1. BaAu2In(001) surface (space group Pnma): ML-r²SCAN work function Φ 3.19 eV
2. Eu2Pb (space group P63/mmc), (11-20) surface: ML-r²SCAN work function Φ 2.99 eV
3. Sr2NdCu3Se7(212) surface (space group Pmmm): ML-r²SCAN work function Φ 4.75 eV
4. ordered Ba0.75Sr0.25Mg2(0001) surface (space group P3m1): ML-r²SCAN work function Φ 2.35 eV
5. Cu21Sn10O30 (space group Amm2), (131) surface: ML-GGA-PBEsol work function Φ 4.94 eV
6. RuPt3O8 (space group P-3), (0001) surface: ML-r²SCAN work function Φ 6.70 eV
7. Hf4Zn2O(20-1) surface (space group C2/m): ML-r²SCAN work function Φ 4.01 eV
8. Ba2LaPt(001) surface (space group P4/nmm): ML-r²SCAN+rVV10 work function Φ 2.52 eV